formula & symmetry & method & result \\
\hline
tetragonal Fe4HoB4 & P4_2/nmc & ML-r2SCAN meta-GGA & shear sound velocity 4.0 km s⁻¹ \\
NaCl-type protactinium monocarbide & - & ML-r2SCAN meta-GGA & ε_2 at 2 eV excluding the intraband (Drude) term 9 \\
tetragonal Gd2MgS2F4 & I4/mmm & ML-r2SCAN meta-GGA & hole effective mass in the ab plane 0.5 m₀ \\
rhombohedral AlTiFe4Si4 & R3m & ML-r2SCAN meta-GGA & magnetization 0.01 T \\